Estimated by a model fitted to DFT

Pt3Ge(101) grown on HgCdTe2(001) [zincblende (100)] was studied in surrogate r2SCAN+rVV10 (remark: this method failed a lab check: work of separation), where its work of separation equals 1 J/m2.